Machine-learning estimates, not calculations

Crystal, Space group, Case, Theory, Remark, Result
cubic GaAs, -, Ga occupying one As site paired with K occupying one Ga site at nearest-neighbour distance, ML-HSE06, shallow levels aren't counted, ε(0/-1) − E_V 0.61 eV
tetragonal SrTiO3, -, complex of Ag in place of one Ti atom and Mg in place of one Ti atom, estimated HSE06, shallow levels aren't counted, ε(0/-1) above the valence band maximum 0.7 eV
4H-SiC, -, complex of gold at a silicon site and tantalum at a carbon site, ML-predicted HSE06, shallow levels aren't counted, +2/+1 ionization level above the VBM 0.26 eV
monoclinic HfO2, -, Mn at a site normally held by Hf and substitutional Mg on the Hf site on neighbouring sites, surrogate HSE06, shallow levels aren't counted, energy of the -1/-2 transition above the valence band top 1.62 eV
α-Al2O3, -, one Sc atom in place of a host Al atom as a nearest neighbour of one C atom in place of a host Al atom, ML-HSE06, shallow levels aren't counted, location of ε(-4/-5) above the valence band edge 7.15 eV
monoclinic ZrO2, P21/c, substitutional Sn on the Zr sublattice paired with Te on the O site, ML-HSE06, shallow levels aren't counted, transition level above valence band (0/-2) 4.23 eV
C, Fd-3m, Be_C-Mn_i complex, estimated HSE06, shallow levels aren't counted, +2/+1 ionization level above the VBM 0.28 eV
rhombohedral LaAlO3, R-3c, one Na atom in place of a host La atom immediately neighbouring Mn substituting for La, ML-estimated HSE06, shallow levels aren't counted, location of ε(+2/+1) above the valence band edge 0.23 eV
wurtzite GaN, -, interstitial H atom in the first coordination shell of interstitial Cr, ML-estimated HSE06, shallow levels aren't counted, transition level above valence band (+1/0) 2.57 eV
diamond cubic Si, Fd-3m, nearest-neighbor pair of interstitial K and an Au_Si substitution, surrogate HSE06, shallow levels aren't counted, energy of the 0/-1 transition above the valence band top 0.84 eV
anatase TiO2, -, Nb_Ti-Te_O pair, ML-predicted HSE06, shallow levels aren't counted, +7/+5 level relative to the VBM 1.37 eV
zincblende SiGe, -, "vanadium at an interstitial site neighboring chromium replacing germanium, compositionally ordered alloy", surrogate DFT-HSE06, shallow levels aren't counted, (2+/+) double donor level above the valence band 0.2 eV
bixbyite Y2O3, -, complex of a C_O substitution and Te in place of one O atom, ML-estimated HSE06, shallow levels aren't counted, transition level for +2/+1 relative to the VBM 3.03 eV
rutile GeO2, -, complex of a P atom occupying a Ge site and interstitial Fe, ML-predicted HSE06, shallow levels aren't counted, transition level above valence band (+2/+1) 2.6 eV
cubic ZnTe, -, complex of an Al atom occupying a Zn site and Zn at a Te site, estimated HSE06, shallow levels aren't counted, transition level above valence band (+2/+1) 1.96 eV
h-BN, P63/mmc, nearest-neighbor pair of a chlorine atom at an interstitial site and strontium in place of one boron atom, estimated HSE06, shallow levels aren't counted, location of ε(0/-1) above the valence band edge 4.16 eV
β-Ga2O3, C2/m, Ca_Ga substitutional defect immediately neighbouring an empty Ga lattice site, ML-predicted HSE06, shallow levels aren't counted, transition level above valence band (-3/-4) 2.6 eV
wurtzite AlN, P63mc, O interstitial paired with Ca on the Al sublattice at nearest-neighbour distance, ML-predicted HSE06, shallow levels aren't counted, position of the +2/+1 level above the VBM 0.04 eV
zinc-blende ZnS, -, "extra, interstitial H atom beside Sr on the Zn site", estimated HSE06, shallow levels aren't counted, (+1/-1) level measured from the valence band maximum 2.24 eV
HfZrO4, Pc, "Ag substituting for Zr paired with Be substituting for Hf, an ordered alloy", ML-predicted HSE06, shallow levels aren't counted, thermodynamic charge transition level (-1/-2) from the valence band 1.54 eV
α-quartz SiO2, -, Na_i defect paired with Na at a site normally held by Si at nearest-neighbour distance, estimated HSE06, shallow levels aren't counted, "0/-1 level, VBM-referenced 2.46 eV"
ceria (CeO2), Fm-3m, In on the Ce sublattice paired with Mo occupying one Ce site at nearest-neighbour distance, estimated HSE06, shallow levels aren't counted, transition level above valence band (+1/0) 2.69 eV
HfSiO4, I41/amd, In on Si's site next to Sn on Si's site, estimated HSE06, shallow levels aren't counted, thermodynamic charge transition level (0/-1) from the valence band 0.88 eV
2H-MoS2, P63/mmc, S occupying one Mo site immediately neighbouring substitutional Y on the Mo site, estimated HSE06, shallow levels aren't counted, ε(0/-1) above the valence band maximum 0.15 eV